# ML estimates for known or invented materials

Be(0001) on a β-YF3-type YF3(001) substrate
functional: ML-r2SCAN+rVV10
remark: this method failed a lab check
interface separation energy: 0.58 J/m^2

Ag(001) on a scheelite-type BaWO4(001) substrate
functional: ML-r2SCAN+rVV10
remark: this method failed a lab check
interface separation energy: 0.49 J/m^2